Properties predicted by machine learning for known or invented materials (not simulated directly)

formula	symmetry	case	method	remark	result
K2NaAlAs2	No. 72	-	ML-HSE06	-	estimated Eg 2.00 eV
Cd3FePb2O6 (0 0 1)	No. 5	-	ML-r2SCAN+rVV10	-	ionization potential 4.18 eV
junction between GaSb0.75As0.25 and GaSb, (110) orientation, at the in-plane lattice constant of In0.75Ga0.25P	-	-	ML-HSE06 + SOC	this method failed a lab check	valence band step from GaSb to GaAs0.25Sb0.75 -0.22 eV
LaMgP2	No. 14	missing magnesium atom, in the growth regime where the defect forms most readily	ML-r2SCAN with HSE06 band edges	further charges may be stable	defect formation enthalpy with the Fermi energy at midgap 1.59 eV